Estimates, from a fitted model

compound | ML-estimated elastic modulus E [GPa]
Sm₁.₈Gd₀.₂SrAl₂O₇, 256
Zr₁.₅₉Ni₂Sn₁.₄₁, 183
TiPN, 318
In₁.₅Sc₀.₅O₃, 189
Sc₄Hf₄Si₇ (I4/mmm, tetragonal), 208
Ta₀.₂₀₂₄Ti₀.₅₄Nb₀.₀₁₇₆V₀.₂₄C, 482
HfNbTaTi₀.₉₂V₀.₀₈ZrC₅, 457
OsFe₃, 318